Estimates, from a fitted model

compound | ML-estimated energy gap [electron-volts]
RbCuZr0.5Hf0.5Te3: 0.40
Bi3LuSe6: 0.49
K2Pd0.94Co0.06F4: 2.75
RbDyMgSe3: 2.84
Sc0.2Al0.8As: 1.92
Ca5Sn2As5.64F0.36: 0.80
Cs2SnAs2Se7.2S1.8: 1.76
Hf0.05Zr0.95S2 (P-3m1): 1.79
EuAgPSe4: 2.01
Cs4Ti2Cu2WO13: 1.95
Na0.01Ni0.99O: 3.85
Cs2GeS3: 3.29
Ge0.5Sn0.5O2: 3.98
VPt3Se6: 0.46
KTi2Se6: 0.69
In0.9Ga0.1CuSe2: 1.06
Cs3Bi1.79Sb0.21Br9: 2.55
Gd6Hf3Zn3Re2O22: 2.18
TeAsP: 0.98
BaAu2Ti2.25Si0.75O10: 2.39
K2(N3)I: 4.63
Ba2BeS5: 2.90
CsLiMgS2: 4.33
Sr2Co0.3Zn0.7Ag2Se2O2: 1.56
RbAg0.05Cu0.95ZrSe3: 0.91
Sr(InSe2)2: 2.38
Rb2KScCl6: 5.34
AlAs0.31P0.69: 2.23
Ge0.6SGa0.4: 2.20
Sr3Se3FO8: 4.50
B0.7I0.3: 2.84
K0.2Cs0.8TmHgSe3 (Cmcm): 2.40